formula & symmetry & functional & remark & result \\
\hline
crystalline TaZrC2 on amorphous ZrO2 with 4.5 O/nm² between them & - & ML-r2SCAN meta-GGA & a learned potential made the glass; this method failed a lab check & effective metal work function 3.54 eV \\
NaLuSe2 & P63/mmc & ML-r2SCAN and r2SCAN+rVV10 & - & ion-clamped dielectric constant 5.45 \\